Values estimated by a neural network for known or invented materials (not calculations)

HgNa2SnTe4 [I-42m, no. 121], (111) face / ML-r2SCAN+rVV10 / ionization energy: 4.93 eV